Predictions of a model fitted to DFT for possibly hypothetical materials (not calculations):

We ran ML-DFT-r2SCAN on MgPd5Sb (No. 123) and found that its incompressibility is 138 GPa. When C26H32N2O13 (C2) is calculated with ML-r2SCAN+rVV10, the incompressibility is 15.6 GPa. We ran ML-r2SCAN+U on WOF3 (No. 19) and found that its incompressibility is 33.5 GPa. When TiTaAlN (No. 166) is calculated with ML-DFT-r2SCAN, the incompressibility is 192 GPa. When NaLiLa4Te8 (No. 164) is calculated with ML-DFT-r2SCAN, the incompressibility is 26.4 GPa. When Li3Na2Cl4 (No. 164) is calculated with ML-DFT-r2SCAN, the incompressibility is 23.8 GPa. We ran ML-DFT-PBEsol on Be2VFeNiAs (No. 62) and found that its incompressibility is 184 GPa. We ran ML-DFT-r2SCAN on Y2Au6Ge (No. 164) and found that its incompressibility is 114 GPa. When ZnGa6Sn2 (C2/m) is calculated with ML-DFT-r2SCAN, the incompressibility is 54 GPa. When LaY2GaPd4Pt2 (No. 164) is calculated with ML-DFT-r2SCAN, the incompressibility is 112 GPa. We ran ML-r2SCAN+rVV10 on CdGaMoO4 (No. 160) and found that its incompressibility is 183 GPa. When CrMoTe4 (No. 1) is calculated with ML-DFT-r2SCAN, the incompressibility is 26.8 GPa. When Mn2Co3IrSi2 (No. 224) is calculated with ML-DFT-r2SCAN, the incompressibility is 239 GPa. When Ca2SrNi3 (No. 123) is calculated with ML-DFT-r2SCAN, the incompressibility is 41.2 GPa. When CaSn(CO3)2 (No. 2) is calculated with ML-r2SCAN+rVV10, the incompressibility is 58 GPa. We ran ML-DFT-r2SCAN on Ti6AlSn (P21/m) and found that its incompressibility is 113 GPa. When Mg2Ag4NiCu (R-3m) is calculated with ML-DFT-r2SCAN, the incompressibility is 98 GPa. When ZnW2Si (F-43m) is calculated with ML-DFT-r2SCAN, the incompressibility is 225 GPa. When Ca4TaAl3MoCl2O12 (No. 2) is calculated with ML-r2SCAN+rVV10, the incompressibility is 108 GPa. When Ca2TiF6 (No. 2) is calculated with ML-DFT-r2SCAN, the incompressibility is 75 GPa. When La2TeO6 (lanthanum orthotellurate) (No. 68) is calculated with ML-DFT-r2SCAN, the incompressibility is 124 GPa. When MgTaRh4 (No. 164) is calculated with ML-DFT-r2SCAN, the incompressibility is 208 GPa. When Pt6InGa (P4/mmm) is calculated with ML-DFT-r2SCAN, the incompressibility is 228 GPa. We ran ML-DFT-r2SCAN on Rb3Gd3Cu6B4O18 (Cmcm) and found that its incompressibility is 95 GPa. We ran ML-DFT-r2SCAN on CaCo2B2 (No. 139) and found that its incompressibility is 116 GPa. When Sn5Pb2Se2S5 (No. 160) is calculated with ML-r2SCAN+rVV10, the incompressibility is 42.5 GPa. We ran ML-DFT-r2SCAN on TaV2Au2 (No. 139) and found that its incompressibility is 161 GPa. We ran ML-DFT-r2SCAN on MnBe7Te8 (No. 5) and found that its incompressibility is 55 GPa. When ZnAs2Cl2 (No. 129) is calculated with ML-DFT-r2SCAN, the incompressibility is 21.9 GPa. When Ti4CuO2 (No. 164) is calculated with ML-DFT-r2SCAN, the incompressibility is 179 GPa. When NbSc6Sn (No. 123) is calculated with ML-DFT-r2SCAN, the incompressibility is 69 GPa. We ran ML-DFT-r2SCAN on LaHf2B2 (P4/mbm) and found that its incompressibility is 120 GPa.